Learned estimates of DFT results for possibly hypothetical materials (not simulated directly)

HfO2–SiO2–MgO–Al2O3 glass (60.7 mol% HfO2, 18.8 mol% SiO2, 15.7 mol% MgO, 4.7 mol% Al2O3) was studied in ML-r²SCAN with HSE06's shift (remark: a learned potential made the glass; this method failed a lab check), where its predicted Tauc gap equals 5.76 eV. Within ML-r²SCAN with HSE06's shift, Y2O3–SiO2–HfO2–TiO2 glass (29.9 mol% Y2O3, 33.8 mol% SiO2, 23.4 mol% HfO2, 13 mol% TiO2) (remark: a learned potential made the glass; this method failed a lab check) is found to have a predicted Tauc gap of 4.61 eV. Within ML-r²SCAN with HSE06's shift, La2O3–HfO2–Y2O3 glass (34.8 mol% La2O3, 51.9 mol% HfO2, 13.3 mol% Y2O3) (remark: a learned potential made the glass; this method failed a lab check) is found to have a predicted Tauc gap of 5.34 eV. Within ML-r²SCAN with HSE06's shift, Al2O3–P2O5–MgO–SiO2 glass (48.8 mol% Al2O3, 16.5 mol% P2O5, 24.8 mol% MgO, 9.9 mol% SiO2) (remark: a learned potential made the glass; this method failed a lab check) is found to have a predicted Tauc gap of 6.11 eV. ZrO2–TiO2–ZnO glass (48 mol% ZrO2, 29 mol% TiO2, 23 mol% ZnO) was studied in ML-r²SCAN with HSE06's shift (remark: a learned potential made the glass; this method failed a lab check), where its predicted Tauc gap equals 4.36 eV. Within ML-r²SCAN with HSE06's shift, amorphous Sb7Ge11Te82 (remark: a learned potential made the glass; this method failed a lab check) is found to have a predicted Tauc gap of 0.53 eV. Within ML-r²SCAN with HSE06's shift, Zr0.49Hf0.32Na0.19O1.33N0.25 glass (remark: a learned potential made the glass; this method failed a lab check) is found to have a predicted Tauc gap of 3.90 eV. Within ML-r²SCAN with HSE06's shift, Ga10As31S59 glass (at.%) (remark: a learned potential made the glass; this method failed a lab check) is found to have a predicted Tauc gap of 1.93 eV.